These calculated values have been blurred a little, so none is exact.

In approximate DFT (r2SCAN), the upper bound on the migration barrier in the (0 0 1) plane associated with Pᵢ diffusion in Ga1 In1 O4 Zn1 (P2/m, ordered crystalline, q = +5) (remark: In r2SCAN a form with the displaced host atom further from the guest, or the host further rearranged, lies up to 0.3 eV below the lowest compact form) is 2.67 eV.
In the approximate r²SCAN (Ansatz, unrelaxed, k points: 2) description of sample 1 of the Si/amorphous Ti₀.₅₀Si₀.₅₀ junction with Si replaced by As at site 9 of the film (neighbour shell of 6 Ti and 3 Si), the electron SBH shift is -0.1 eV.
We consider monolayer MoSeS stacked on monolayer BiOBr, for which the approximate r²SCAN+rVV10 with HSE06 band edges E_c(MoSeS) - E_c(BiOBr) is about 0.72 eV.
Going by approximate r²SCAN (VASP, relaxed, spin orbit: False), the ΔE_seg (bulk reference) for In for Si in plane 3 (site 2, with 4 Si as neighbours) at a contact of amorphous Ni0.50Si0.50 on Si, sample 3 should be about 0.1 eV.
We consider the In₀.₅₆₂₅Ga₀.₄₃₇₅As–In₀.₁₈₇₅Al₀.₈₁₂₅As₀.₇₅Sb₀.₂₅ heterointerface on In₀.₅Ga₀.₅As(001), for which the approximate HSE06 with spin–orbit coupling E_c(In₀.₁₈₇₅Al₀.₈₁₂₅As₀.₇₅Sb₀.₂₅) - E_c(In₀.₅₆₂₅Ga₀.₄₃₇₅As) is about 0.91 eV.
When As replacing Ge or Si at the interface between Si₀.₇₅Ge₀.₂₅ and the Si(001) substrate (1.69×10¹⁴ cm⁻²) (remark: the alloy is an ordered stand-in) is treated with approximate hybrid DFT (HSE06), the energy for Ge-site substitution in the Si₀.₇₅Ge₀.₂₅ interior with respect to the main interfacial site is about 0.0 eV.
The approximate hybrid DFT (HSE06) result for the binding energy of the complex (> 0 is attractive) for neutral pair from neutral constituents of Al on Ti's site next to Mg on Ti's site in rutile TiO2 (P42/mnm) (remark: sensitive to the host's soft mode) is 0.76 eV.
What does approximate hybrid DFT (HSE06) give for the metastable (2+/+) defect level below the bottom of the conduction band of the Al-vacancy pair (AlZn–VSe) in zinc-blende ZnSe (F4̄3m)? 2.02 eV.
For Pb/AlGaSb₂(001) (remark: this method failed a lab check: a barrier's change between two contacts on one III–V crystal; this method failed a lab check: a barrier's change between two nitrides or other such compounds on Si or Ge), the approximate r²SCAN with HSE06 band edges Φ_Bp is about 0.02 eV.
Method: approximate DFT (r2SCAN); property: (0/−) defect level above the top of the valence band; structure: the Cl-vacancy pair (ClSe–VW) in 2H-WSe₂ (P6₃/mmc); value: about 0.14 eV.
